Machine-learning estimates, not calculations

According to ML-estimated r2SCAN+rVV10, ZrAl3 (001) with a Cu (100) overlayer has a work per unit area to separate the interface into two free surfaces of 3.29 J/m².
According to ML-estimated r2SCAN+rVV10, perovskite CaSnO3 (010) with a CuAl (001) overlayer (remark: this method failed a lab check: work of separation) has a work per unit area to separate the interface into two free surfaces of 2.28 J/m².
At the ML-estimated r2SCAN+rVV10 level, ErSb (100) with an YGe3 (010) overlayer shows a work per unit area to separate the interface into two free surfaces of 1.68 J/m².
At the ML-estimated r2SCAN+rVV10 level, InGa3N4 (010) [wurtzite (11-20)] with a Na (111) overlayer (remark: this method failed a lab check: work of separation) shows a work per unit area to separate the interface into two free surfaces of 1.28 J/m².
At the ML-estimated r2SCAN+rVV10 level, LiC (101) with a Zn (0001) overlayer (remark: this method failed a lab check: work of separation) shows a work per unit area to separate the interface into two free surfaces of 0.45 J/m².
According to ML-estimated r2SCAN+rVV10, V2AlC (0001) with a ThIr5 (0001) overlayer has a work per unit area to separate the interface into two free surfaces of 6.55 J/m².
At the ML-estimated r2SCAN+rVV10 level, K2PdCl4 (111) with a MgSiN2 (100) overlayer shows a work per unit area to separate the interface into two free surfaces of 0.61 J/m².
At the ML-estimated r2SCAN+rVV10 level, HfTe3 (001) with a WC (10-10) overlayer shows a work per unit area to separate the interface into two free surfaces of 0.58 J/m².
According to ML-estimated r2SCAN+rVV10, Er (0001) with an AlTi4N3 (0001) overlayer has a work per unit area to separate the interface into two free surfaces of 3.31 J/m².
According to ML-estimated r2SCAN+rVV10, BiOF (001) with a ZnGa2O4 (100) overlayer has a work per unit area to separate the interface into two free surfaces of 1.1 J/m².
At the ML-estimated r2SCAN+rVV10 level, Fm-3m PtSn2(110) on Pm-3m ZrRu(100) shows a work per unit area to separate the interface into two free surfaces of 3 J/m².
According to ML-estimated r2SCAN+rVV10, Cu2CdSnTe4 (001) with a PtSn2 (110) overlayer (remark: this method failed a lab check: work of separation) has a work per unit area to separate the interface into two free surfaces of 0.73 J/m².